Machine-learning estimates, not calculations

## SiC in F-43m, P migration by the interstitial mechanism, 3C, charge 0
ML-predicted DFT (r2SCAN) results
migration barrier: 1.48 eV